Surrogate-model predictions

Calculations on Pd(111)/Na(111) with estimated r2SCAN+rVV10 yield a work of separation of 2 J/m^2.

With estimated r2SCAN+rVV10, we obtain for ScGe(001)/MoC(10-10) a work of separation of 3.1 J/m^2.